Neural-network predictions.

crystal  space group  method  bulk resistivity at room temperature [micro-ohm cm]
YPtAu  Pnma  ML-r2SCAN meta-GGA  23.0